Approximate values from a learned model for possibly hypothetical materials

## amorphous Ge–B–Te–Se (29 at.% Ge, 32 at.% B, 15 at.% Te and 24 at.% Se)
ML-r2SCAN with HSE06's shift results
remark: a learned potential made the glass; this method failed a lab check
predicted optical gap E_opt from Tauc extrapolation: 1.11 eV

## amorphous Ge–Si–Te (4 at.% Ge, 33 at.% Si and 63 at.% Te)
ML-r2SCAN with HSE06's shift results
remark: a learned potential made the glass; this method failed a lab check
predicted optical gap E_opt from Tauc extrapolation: 1.14 eV

## amorphous ZrTiLaOx (Zr:Ti:La = 60:27:13)
ML-r2SCAN with HSE06's shift results
remark: a learned potential made the glass; this method failed a lab check
predicted optical gap E_opt from Tauc extrapolation: 4.46 eV

## amorphous Ge–As–Se (37 at.% Ge, 26 at.% As and 37 at.% Se)
ML-r2SCAN with HSE06's shift results
remark: a learned potential made the glass; this method failed a lab check
predicted optical gap E_opt from Tauc extrapolation: 0.85 eV

## amorphous Y–Ag–Sb–Se (24 at.% Y, 10 at.% Ag, 16 at.% Sb and 50 at.% Se)
ML-r2SCAN with HSE06's shift results
remark: a learned potential made the glass; this method failed a lab check
predicted optical gap E_opt from Tauc extrapolation: 1.53 eV

## amorphous Ga–Ge–Se (11 at.% Ga, 9 at.% Ge and 80 at.% Se)
ML-r2SCAN with HSE06's shift results
remark: a learned potential made the glass; this method failed a lab check
predicted optical gap E_opt from Tauc extrapolation: 1.47 eV

## amorphous Ge–As–Te (14 at.% Ge, 60 at.% As and 26 at.% Te)
ML-r2SCAN with HSE06's shift results
remark: a learned potential made the glass; this method failed a lab check
predicted optical gap E_opt from Tauc extrapolation: 0.67 eV

## amorphous In–Te–Se–S (9 at.% In, 80 at.% Te, 5 at.% Se and 6 at.% S)
ML-r2SCAN with HSE06's shift results
remark: a learned potential made the glass; this method failed a lab check
predicted optical gap E_opt from Tauc extrapolation: 0.58 eV

## amorphous Ge23S58Te19
ML-r2SCAN with HSE06's shift results
remark: a learned potential made the glass; this method failed a lab check
predicted optical gap E_opt from Tauc extrapolation: 1.50 eV

## amorphous Hf59Si34Y7 oxynitride with 50% N
ML-r2SCAN with HSE06's shift results
remark: a learned potential made the glass; this method failed a lab check
predicted optical gap E_opt from Tauc extrapolation: 3.66 eV

## amorphous Y20Ge9Se59Te12
ML-r2SCAN with HSE06's shift results
remark: a learned potential made the glass; this method failed a lab check
predicted optical gap E_opt from Tauc extrapolation: 1.61 eV

## amorphous Ga–In–Te–Se (23 at.% Ga, 22 at.% In, 42 at.% Te and 13 at.% Se)
ML-r2SCAN with HSE06's shift results
remark: a learned potential made the glass; this method failed a lab check
predicted optical gap E_opt from Tauc extrapolation: 0.90 eV